Rough figures, taken from calculations and perturbed at random.

For the O–F complex (O(i)–F(O)) in A-type La2O3 (remark: the host may rearrange around F_O–O_i(-3)), we find the approximate hybrid DFT (HSE06) complex binding energy for F(O)′ + O(i)′′ ⇌ (F(O)–O(i))′′′ (positive means attraction) to be 1.43 eV.
With approximate hybrid DFT (HSE06), the complex binding energy for n-type limit, E_F = E_c (positive means attraction) for the Sn–F complex (Sn(In)–F(O)) in bixbyite In2O3 is about -0.4 eV.
Entry for the H–Ti complex (H(i)–Ti(Al)) in sapphire (Al2O3): approximate DFT (r2SCAN) complex binding energy for Ti(Al)× + H(i)′ ⇌ (Ti(Al)–H(i))′ (positive means attraction) = about 1.1 eV.
For the complex binding energy for Sb(Ge)• + H(i)• ⇌ (Sb(Ge)–H(i))•• (positive means attraction) of the H–Sb complex (H(i)–Sb(Ge)) in rutile GeO2, approximate hybrid DFT (HSE06) yields -0.9 eV.
Evaluating the complex binding energy for Vac(Ge)′ + H(i)• ⇌ (Vac(Ge)–H(i))× (positive means attraction) for the H–vacancy complex (H(i)–Vac(Ge)) in alpha-quartz GeO2 (remark: v_Ge–H_i can rearrange into a lower defect; v_Ge can rearrange into a lower defect) with approximate hybrid DFT (HSE06) gives 2.81 eV.
Density functional theory with approximate hybrid DFT (HSE06) puts the complex binding energy for As(N)× + Vac(Ga)′′′ ⇌ (As(N)–Vac(Ga))′′′ (positive means attraction) for the vacancy–As complex (Vac(Ga)–As(N)) in GaN (remark: As_N–v_Ga can rearrange into a lower defect) at 1.6 eV.
For Ta on Zr's site next to a vacancy of O in monoclinic ZrO2 (P21/c), the complex binding energy for Ta(Zr)× + Vac(O)′ ⇌ (Ta(Zr)–Vac(O))′ (positive means attraction) expected from approximate PBE0 is 0.7 eV.
Density functional theory with approximate PBE0 puts the complex binding energy for Li(Zn)′ + N(O)′ ⇌ (Li(Zn)–N(O))′′ (positive means attraction) for the N–Li complex (N(O)–Li(Zn)) in InGaZnO4 (P2/m, long-range-ordered alloy) at about -0.71 eV.
The approximate DFT (r2SCAN) data give the complex binding energy for Pt(Si)′ + Na(i)• ⇌ (Pt(Si)–Na(i))× (positive means attraction) for the Na–Pt complex (Na(i)–Pt(Si)) in Si as about 0.41 eV.
The approximate hybrid DFT (HSE06) complex binding energy for E_F = E_v + E_g/2 (positive means attraction) for the Cd–C complex (Cd(Ga)–C(Ga)) in GaN is 0.8 eV.
